formula & symmetry & method & ρ(300 K) [μΩ·cm] \\
\hline
Al$_3$B$_2$MoPd$_4$Re$_5$ & P4/mmm, no. 123 & ML-DFT-r2SCAN & 36 \\
Na4Co15P12Rh5 & Pnma & ML-DFT-PBEsol & 88 \\
BaGe$_2$Li$_2$Mg$_2$ & R$\bar{3}$m, no. 166 & ML-DFT-PBEsol & 70 \\
CrIr$_6$Mn & I4/mmm, no. 139 & ML-DFT-PBEsol & 15 \\
Y5InAuN5 & Cmmm & ML-DFT-r2SCAN & 43 \\
Fe$_6$Gd$_2$In$_6$Pd$_{15}$Zn$_3$ & P4/mmm, no. 123 & ML-DFT-r2SCAN & 24 \\
NiCu2Zn & P4/mmm & ML-DFT-r2SCAN & 4.1 \\
Bi$_2$Ni$_9$Rh$_4$Te$_6$ & P$\bar{3}$m1, no. 164 & ML-DFT-r2SCAN & 47 \\
AlSnTb & P$\bar{6}$m2, no. 187 & ML-DFT-r2SCAN & 27 \\
Al$_4$AuFe$_6$Rh$_9$Zr & R3, no. 146 & ML-PBEsol with spin–orbit coupling & 28 \\
Ba$_3$Rh$_4$Zn$_4$ & I$\bar{4}$3m, no. 217 & ML-DFT-r2SCAN & 67 \\
Co$_4$HfPdTiZn$_2$ & Pnnm, no. 58 & ML-DFT-r2SCAN & 22 \\
Pd3Rh4Al & Immm & ML-DFT-r2SCAN & 24 \\
AgScSn & P6$_3$mc, no. 186 & ML-DFT-r2SCAN & 34 \\
IrNb$_6$Ru$_5$ & Cm, no. 8 & ML-DFT-r2SCAN & 69 \\
HfSn$_4$Ta$_3$ & Cmmm, no. 65 & ML-DFT-r2SCAN & 38 \\
GeTaTm & P4/nmm, no. 129 & ML-DFT-PBEsol & 29 \\
Ag$_{11}$Au$_2$Zn$_7$ & Pbcm, no. 57 & ML-DFT-r2SCAN & 8 \\
Co$_6$In$_2$Mg$_3$Si$_9$ & Cmmm, no. 65 & ML-DFT-r2SCAN & 27 \\
AgPtW & Pma2, no. 28 & ML-PBEsol with spin–orbit coupling & 14 \\
Ti2Os & P-3m1 & ML-DFT-PBEsol & 19 \\
Cd$_3$LaMg$_6$Ni$_4$ & P4mm, no. 99 & ML-DFT-r2SCAN & 21 \\
Hf$_3$Sn$_2$ & I4/mmm, no. 139 & ML-DFT-r2SCAN & 35 \\
Bi$_3$La$_{10}$Te$_3$ & P$\bar{6}$2m, no. 189 & ML-DFT-r2SCAN & 72 \\